- monoclinic IrRuS₄ in P2₁/c, #14, neutral Ir-site vacancy, iridium-rich environment: ML-DFT (r2SCAN) energy of formation 0.84 eV
- AgZn in P4/mmm, (100) surface: ML-DFT (r2SCAN) γ_surf 1.09 J/m²
- cubic MgHg₃Te₄ in P4̄3m, #215, Li replacing Hg: ML-hybrid DFT (HSE06) (remark: further charges may be stable) donor level (0/+) above Ev 0.01 eV
- amorphous Te₀.₄₉Si₀.₂₂S₀.₁₇Ga₀.₁₂: ML-r2SCAN+rVV10 (remark: a learned potential made the glass) ρ 4.16 g/cc
- hexagonal Sr₂Gd₅CuSnBi₇ (213̄1) in P6₃/mcm, #193: ML-DFT (r2SCAN) γ_surf 0.71 J/m²
- Na₃TeO₃(OH) bilayer: ML-r2SCAN+rVV10 (remark: this method failed a lab check) work of adhesion (Wad) 0.332 J/m²
- Ca5MgO6 in C2/m, interstitial O: ML-r2SCAN with HSE06 band edges (remark: further charges may be stable) acceptor ionization energy (-/0) 3.21 eV
- In₀.₄₃₇₅Ga₀.₅₆₂₅As₀.₉₃₇₅Sb₀.₀₆₂₅/InAlP (In content 25%), coherently strained to (001)-oriented GaAs: ML-HSE06 with spin–orbit coupling (remark: this method failed a lab check) valence band offset of In₀.₄₃₇₅Ga₀.₅₆₂₅As₀.₉₃₇₅Sb₀.₀₆₂₅ with respect to In₀.₂₅Al₀.₇₅P 1.10 eV
- monoclinic Sr₅Zn₃ (100) in C2/m, #12: ML-RPBE RPBE adsorption energy of OH -2.09 eV
- ZnSeO3 in P21/c: ML-DFT (r2SCAN) heat of formation -1.19 eV atom⁻¹
- AlGaSb (Al content 6.25%)/In₀.₈₇₅Al₀.₁₂₅As₀.₀₆₂₅P₀.₉₃₇₅, coherently strained to (001)-oriented In₀.₇₅Al₀.₂₅As: ML-HSE06 with spin–orbit coupling (remark: this method failed a lab check) valence band offset of Al₀.₀₆₂₅Ga₀.₉₃₇₅Sb with respect to In₀.₈₇₅Al₀.₁₂₅As₀.₀₆₂₅P₀.₉₃₇₅ 1.05 eV
- cubic PbSe(100) on top of cubic AlAs(100): ML-r2SCAN+rVV10 with HSE06 band edges valence band offset of PbSe with respect to AlAs 0.19 eV